Predictions of a model fitted to DFT for possibly hypothetical materials (not calculations):

Nd4Ge2O7Te2S [P21] was studied in ML-r2SCAN, where its formation energy from the elements equals -2.62 eV/atom.

Within ML-r2SCAN, CaHgZn2S4 [No. 121] is found to have a predicted band gap of 1.96 eV.

amorphous ZnO–GeO2–WO3–In2O3 (41.5 mol% ZnO, 37.3 mol% GeO2, 17.6 mol% WO3, 3.6 mol% In2O3) was studied in ML-r2SCAN+rVV10 (remark: a learned potential made the glass), where its Young's modulus equals 66 GPa.

A beryllium substitutional on aluminum in YAl3O6 [No. 11] (at the allowed chemical potentials that minimize its formation energy) was studied in ML-r2SCAN with HSE06 band edges (remark: further charges may be stable), where its midgap formation energy equals 0.52 eV.